| crystal | space group | functional | remark | result |
|---|---|---|---|---|
| CaHfRu2 | P4/mmm | ML-DFT (r2SCAN) | - | reflectance (633 nm) 46.0 % |
| Ca<sub>2</sub>MnTa<sub>2</sub>O<sub>8</sub> | C2/c | ML-r²SCAN+U shifted to the HSE06 gap | - | birefringence at long wavelengths 0.046 |
| Hf<sub>0.61</sub>La<sub>0.39</sub>O<sub>1.45</sub>N<sub>0.24</sub> glass | - | ML-r²SCAN with HSE06's shift | a learned potential made the glass; this method failed a lab check | refractive index at 633 nm 2.163 |
| Ta<sub>5</sub>Cr<sub>3</sub>Mo<sub>12</sub>S<sub>10</sub> | P4/mmm | ML-DFT (r2SCAN) | - | interband ε2 (1 eV) 27.2 |
| Cs3Bi5Sb2Se14 | I4/mmm | ML-r²SCAN+rVV10 | - | minimum lattice thermal conductivity 0.327 W/(m K) |
| Sc<sub>3</sub>Pd<sub>2</sub>Pt<sub>2</sub>Ge<sub>4</sub> | Immm | ML-DFT (r2SCAN) | - | resistivity times mean free path along worst axis 33.2 ×10⁻¹⁶ Ω m² |
| CrVW2O6 | R3 | ML-r²SCAN+U | - | distance to the next conduction band of its spin 0.11 eV |
| MgZn2In2 | Cmmm | ML-DFT (r2SCAN) | - | interband ε2 (1 eV) 60 |
| CuZn<sub>2</sub>F<sub>6</sub> | P2<sub>1</sub>/c | ML-DFT (r2SCAN) | - | minimum lattice thermal conductivity 1.00 W/(m K) |
| Cs<sub>3</sub>LaAc<sub>2</sub>Se<sub>6</sub> | C2/m | ML-hybrid DFT (HSE06) | - | predicted least direct gap with spin-orbit coupling 3.13 eV |
| LiCu<sub>3</sub>Sn<sub>2</sub>S<sub>6</sub> | C2/m | ML-DFT (r2SCAN) | - | cohesive energy 3.66 eV/atom |
| MgTi<sub>3</sub>Ir<sub>4</sub> | R-3m | ML-DFT (r2SCAN) | - | spin polarisation at Fermi level 62 % |